Estimated by a model fitted to DFT

{"compound": "P63/mmc tungsten diselenide (0001) on an I41/amd BaCu2O2 (100) substrate", "method": "ML-estimated r²SCAN+rVV10", "ideal work of separation (W_sep) [J/m^2]": 0.57}
{"compound": "P-6m2 tungsten mononitride (10-10) on a P42/mnm tin dioxide (101) substrate", "method": "ML-estimated r²SCAN+rVV10", "remark": "this method failed a lab check: work of separation", "ideal work of separation (W_sep) [J/m^2]": 1.69}
{"compound": "Pm-3m TiTc (100) on a Fm-3m yttrium dihydride (111) substrate", "method": "ML-estimated r²SCAN+rVV10", "ideal work of separation (W_sep) [J/m^2]": 2.78}
{"compound": "P63/mmc ZrNi3 (0001) on a R-3 zinc metatitanate (0001) substrate", "method": "ML-estimated r²SCAN+rVV10", "remark": "this method failed a lab check: work of separation", "ideal work of separation (W_sep) [J/m^2]": 2.71}
{"compound": "P63/mmc V2GaC (0001) on a R-3c aluminum fluoride (01-12) substrate", "method": "ML-estimated r²SCAN+rVV10", "remark": "this method failed a lab check: work of separation", "ideal work of separation (W_sep) [J/m^2]": 1.03}
{"compound": "Fm-3m cesium hexachlorostannate (100) on a P21/c tantalum oxynitride (100) substrate", "method": "ML-estimated r²SCAN+rVV10", "ideal work of separation (W_sep) [J/m^2]": 0.31}
{"compound": "P6/mmm LaZn5 (11-21) on a R-3c gallium borate (10-11) substrate", "method": "ML-estimated r²SCAN+rVV10", "remark": "this method failed a lab check: work of separation", "ideal work of separation (W_sep) [J/m^2]": 1.59}
{"compound": "P63mc ZnS(10-10) [4H polytype] on Cmc21 BaZnF4(010)", "method": "ML-estimated r²SCAN+rVV10", "ideal work of separation (W_sep) [J/m^2]": 0.48}
{"compound": "Im-3m Li(100) on Fm-3m CdO(100)", "method": "ML-estimated r²SCAN+rVV10", "remark": "this method failed a lab check: work of separation", "ideal work of separation (W_sep) [J/m^2]": 1.8}
{"compound": "Pm-3m TiIr3(111) on P6/mmm CoSn(20-21)", "method": "ML-estimated r²SCAN+rVV10", "ideal work of separation (W_sep) [J/m^2]": 3.81}
{"compound": "R-3m PtTe(0001) on P6/mmm AlB2(0001)", "method": "ML-estimated r²SCAN+rVV10", "ideal work of separation (W_sep) [J/m^2]": 0.82}
{"compound": "P21/c Pt5Se4 (001) on a R-3m RbTbSe2 (10-14) substrate", "method": "ML-estimated r²SCAN+rVV10", "remark": "this method failed a lab check: work of separation", "ideal work of separation (W_sep) [J/m^2]": 0.62}
{"compound": "Pm-3m TiTc (110) on a Pnma antimony trisulfide (101) substrate", "method": "ML-estimated r²SCAN+rVV10", "remark": "this method failed a lab check: work of separation", "ideal work of separation (W_sep) [J/m^2]": 2.8}
{"compound": "I-4 Ti3Ge (110) on an I-42d CuPN2 (110) substrate", "method": "ML-estimated r²SCAN+rVV10", "remark": "this method failed a lab check: work of separation", "ideal work of separation (W_sep) [J/m^2]": 3.1}
{"compound": "Fd-3m LuIr2 (100) on an I-4 CZTS (001) substrate", "method": "ML-estimated r²SCAN+rVV10", "remark": "this method failed a lab check: work of separation", "ideal work of separation (W_sep) [J/m^2]": 3.3}
{"compound": "Pm-3m HoTl (111) on a Pm-3m AuZn (100) substrate", "method": "ML-estimated r²SCAN+rVV10", "ideal work of separation (W_sep) [J/m^2]": 2.56}